Approximate values from a learned model for known or invented materials:

Formula & Space group & Case & Functional & Remark & Result \\
\hline
Be3Te4Zn & P-43m & Bi_Te defect, at the allowed chemical potentials that minimize its formation energy & ML-r2SCAN with HSE06 band edges & further charges may be stable & formation energy with Fermi level in mid gap 1.09 eV \\
Tl2MgTe2 & Ibam & Te vacancy, in the growth that favours it most & ML-r2SCAN+rVV10 with HSE06 band edges & further charges may be stable & formation energy with Fermi level in mid gap 1.58 eV \\
K2Zn(H2P2O7)2·2H2O & P-1 & C on O's site, in the growth that favours it most & ML-r2SCAN with HSE06 band edges & further charges may be stable & formation energy with Fermi level in mid gap 4.69 eV \\
HgZn2Se3 & Cc & B on Zn's site, in the growth that favours it most & ML-r2SCAN+rVV10 with HSE06 band edges & further charges may be stable & formation energy with Fermi level in mid gap 0.89 eV \\
GaIn3O6 & R-3 & Mn_Ga defect, at the allowed chemical potentials that minimize its formation energy & ML-r2SCAN with HSE06 band edges & further charges may be stable & formation energy with Fermi level in mid gap -0.57 eV \\
FePtSc2Sn2 & I-42d & V_Sc defect, at the allowed chemical potentials that minimize its formation energy & ML-r2SCAN with HSE06 band edges & further charges may be stable & formation energy with Fermi level in mid gap 1.41 eV \\
AgAtCuP2 & P21/c & Si_P defect, at the allowed chemical potentials that minimize its formation energy & ML-r2SCAN with HSE06 band edges & further charges may be stable & formation energy with Fermi level in mid gap 0.65 eV \\
CaYAgTeS2 & Cmcm & Ag vacancy, in the growth that favours it most & ML-r2SCAN+rVV10 with HSE06 band edges & further charges may be stable & formation energy with Fermi level in mid gap 0.04 eV \\
Al3As5Ba3 & R-3c & Pd_Al defect, at the allowed chemical potentials that minimize its formation energy & ML-r2SCAN+rVV10 with HSE06 band edges & further charges may be stable & formation energy with Fermi level in mid gap 1.26 eV \\
MgN2Zr & R-3m & Zn_Mg defect, at the allowed chemical potentials that minimize its formation energy & ML-r2SCAN with HSE06 band edges & further charges may be stable & formation energy with Fermi level in mid gap 1.53 eV \\
AlGa3N4 & Pm & Mn_Al defect & an ML model of the study of a defect (r2SCAN, against HSE06's band edges) & further charges may be stable & defect's formation energy in mid-gap, under the growth that favours it 1.37 eV \\
Ca3Ge3In2O12 garnet & - & V_Ge defect, at the allowed chemical potentials that minimize its formation energy & ML-r2SCAN with HSE06 band edges & further charges may be stable & formation energy with Fermi level in mid gap 6.19 eV \\
Be2CdSe3 & Fdd2 & Ga_i defect & an ML model of the study of a defect (r2SCAN, against HSE06's band edges, with one trapped carrier's self-interaction removed) & further charges may be stable & defect's formation energy in mid-gap, under the growth that favours it 3.26 eV \\
Zn8TeSe2S5 & P1 & Rb on Zn's site & an ML model of the study of a defect (r2SCAN, against HSE06's band edges) & further charges may be stable & defect's formation energy in mid-gap, under the growth that favours it 2.68 eV \\
CdHg2Se3 & Imm2 & Se_Hg defect, at the allowed chemical potentials that minimize its formation energy & ML-r2SCAN+rVV10 with HSE06 band edges & further charges may be stable & formation energy with Fermi level in mid gap 1.23 eV \\
Al2O7Sb2Sr & R32 & Si_Al defect, at the allowed chemical potentials that minimize its formation energy & ML-r2SCAN with HSE06 band edges & further charges may be stable & formation energy with Fermi level in mid gap 0.25 eV \\